Estimated by a model fitted to DFT

formula & functional & remark & result \\
\hline
P4/mbm Ta3B2(110) on P6/mmm LaGa2(10-12) & ML-r²SCAN+rVV10 & - & separation work 3.12 J/m2 \\
Al-terminated Ti2AlC(0001)/Cd(0001) interface & ML-r²SCAN+rVV10 & this method has passed no lab check, and failed one on pairs that react & ideal work of separation (W_sep) 1.39 J/m2 \\
I4/mmm Sr4As2O(001) with a R-3m RbTmO2(0001) overlayer & ML-r²SCAN+rVV10 & - & separation work 0.27 J/m2 \\
P63/mmc NiSb(10-11) with a Pm-3m Ti3AlC(100) overlayer & ML-r²SCAN+rVV10 & - & separation work 3.34 J/m2 \\
Fm-3m Co2MnGe(111) with a P-6m2 WC(10-10) overlayer & ML-r²SCAN+rVV10 & - & separation work 4.82 J/m2 \\
Pbam Ru5Si3(010) with a P63/mmc Pr(0001) overlayer & ML-r²SCAN+rVV10 & - & separation work 3.73 J/m2 \\
P63mc ZnO(10-10) on Pnma CuSbS2(001) & ML-r²SCAN+rVV10 & - & separation work 0.71 J/m2 \\
Pm-3m CoAl(100) with a P4/mmm CoPt(100) overlayer & ML-r²SCAN+rVV10 & - & separation work 4.56 J/m2 \\
R-3m NaRhO2(0001) with a P6/mmm NbAu2(11-20) overlayer & ML-r²SCAN+rVV10 & this method failed a lab check: work of separation & separation work 1.1 J/m2 \\
P6/mmm SrAg5(11-21) with a Fd-3m SrPd2(111) overlayer & ML-r²SCAN+rVV10 & - & separation work 1.84 J/m2 \\
Fm-3m Ni(100) on Im-3m Nb(100) & ML-r²SCAN+rVV10 & - & separation work 4.38 J/m2 \\
Cmcm Pd3Te2(021) on R-3 CrGeTe3(0001) & ML-r²SCAN+rVV10 & this method failed a lab check: work of separation & separation work 0.63 J/m2 \\